La8IrGa2 (space group C2/m) was studied in ML-DFT-r2SCAN, where its abs. cross section per particle volume (small sphere in water, 400–700 nm) equals 15.1 μm²/μm³.
Within ML-DFT-r2SCAN, Ba2Sc2Ga (space group Fdd2, no. 43) is found to have an abs. cross section per particle volume (small sphere in water, 400–700 nm) of 24.5 μm²/μm³.